Surrogate-model predictions

Q: What does ML-estimated r2SCAN+rVV10 give for the Au(111)/Zr3AlN(001) interface?
A: The work of separation is 3.3 J/m².